SrCa₄O₅ (C2/m) / ML-HSE06 / high-frequency dielectric constant: 3.36
a-Sn₀.₈In₀.₂O₁.₉/4H-SiC heterojunction / ML-r2SCAN with hybrid band edges (remark: a learned potential made the glass; this method failed a lab check) / conduction-edge offset (Sn₀.₈In₀.₂O₁.₉ relative to 4H-SiC): -1.85 eV
TaCo₃Zn₂ (Cmmm) / ML-r2SCAN / shear modulus: 86 GPa
ZnSe/ZnₓCd₁₋ₓS (x = 0.6875) heterostructure grown on ZnSe(001) / ML-HSE06 + SOC (remark: this method failed a lab check) / VBO (ZnSe relative to Zn₀.₆₈₇₅Cd₀.₃₁₂₅S): 0.55 eV